Within ML-r2SCAN+rVV10 with HSE06 band edges, a film of CaCN2(11-20) on triclinic HfZrO4(001) [baddeleyite (001)] is found to have a valence offset (film less substrate) of 1.6 eV.

Within ML-DFT-r2SCAN, TiRu5Al4 [P4/mmm, #123] is found to have a shear modulus of 115 GPa.

Within ML-DFT-HSE06, Ba(OH)2Cl·2H2O [C2/c] is found to have an electronic permittivity of 2.5.

FeGe2Br6 [Pa-3] was studied in ML-r2SCAN, quasi-harmonic to first order, where its mean linear thermal expansion at 300 K by r2SCAN equals 30 10⁻⁶/K.

the junction between GaSb and In0.3125Al0.6875As0.4375Sb0.5625, strained to InP (110) was studied in ML-HSE06 + spin-orbit coupling (remark: this method failed a lab check), where its hole barrier from the first layer into the second equals 0.6 eV.

In3HgBi10Sb [P21/c] was studied in ML-r2SCAN+rVV10, where its energy of formation equals 0.1 eV per atom.

Within ML-RPBE, the (001) surface of Fe5Rh [Cmmm] is found to have an adsorption energy of CH3 by RPBE of 0.6 eV.

Within ML-r2SCAN+rVV10, Al16H15NO3 [P-1, #2] is found to have a predicted band gap of 0.1 eV.

Within ML-DFT-r2SCAN, Zn5Te4S [I-4, #82] (temperature: 300) is found to have a mean lattice thermal conductivity with one isotope of each element at 300 K by the Boltzmann equation in r2SCAN of 11 W/(m K).

Within ML-r2SCAN+rVV10, amorphous Ge34S46Te20 (remark: a learned potential made the glass) is found to have a Young's modulus of 20 GPa.

Cr5Te4 [P63/m, #176] was studied in ML-r2SCAN+rVV10, where its energy of formation equals -0.2 eV per atom.

K(110) on BiOCl(001) (matlockite structure) was studied in ML-r2SCAN+rVV10 (remark: this method failed a lab check), where its work of separation equals 0.5 J/m².